Values estimated by a neural network for possibly hypothetical materials

ML-r2SCAN run on LiVS3 [R-3] finished: hole mass (along c) = 1.57 m_e
ML-HSE06 run on C₃₀H₂₈Cl₂N₄O₂Ru [P1̄, #2] finished: predicted least direct gap with spin-orbit coupling = 3.02 eV
ML-HSE06 run on SnGa₄S₇ [Pmn2₁, #31] finished: birefringence = 0.092
ML-r²SCAN with spin–orbit coupling run on LaHTe [P6₃/mmc, #194] finished: conduction spin splitting = 0.0 meV